Read every value below as a machine-learned estimate of what the stated method would give, not as a calculation or measurement. Some random noise has been added.

For one Sc atom in an interstitial position at the interface of SiGe(110) with an overlayer of V3Ge (remark: an idealized interface), we find the ML-predicted r²SCAN best-site segregation energy to be about -2.8 eV.
ML-predicted r²SCAN energy of segregation (dopant at the optimal interface site minus dopant in the semiconductor) for the F_i defect at the junction of LaSi2 and SiGe(100) (remark: an idealized interface): -1.8 eV.
For Be on a host lattice site at the interface between Re and Si(110) (remark: an idealized interface), the bulk-to-interface segregation energy at the ML-predicted r²SCAN level of theory is -2.4 eV.
The entry for the H interstitial at the ZrMo2 (relaxed from COD 1522745)/Si(110) interface (remark: an idealized interface) records the ML-predicted r²SCAN segregation energy (energy change on moving the dopant from inside the semiconductor to its most stable interface site) as -0.7 eV.
The short answer is that the ML-predicted r²SCAN segregation energy (best interface site versus semiconductor bulk, negative values favour pile-up) for interstitial Ru at the junction of amorphous Zn0.7Zr0.3O1.3 and Si(100) (remark: an idealized interface; a learned potential made the glass) is -0.94 eV.
The table lists the ML-predicted r²SCAN solute segregation energy (energy with the dopant at its preferred interface site less that with it in the semiconductor) for Bi occupying one Ge site at the plane of contact between Ni3Si (Cu3Au type) and Ge(100) (remark: an idealized interface) as -1.77 eV.
Note on TiNi2Ga on Si(111) with one Zr atom in an interstitial position at the interface (remark: an idealized interface): segregation energy with ML-predicted r²SCAN is -1.4 eV.
We report the ML-predicted r²SCAN energy of segregation (dopant at the optimal interface site minus dopant in the semiconductor) for Sb on a host lattice site at the buried interface of ErSi-covered Ge(100) (remark: an idealized interface) as about -1.0 eV.
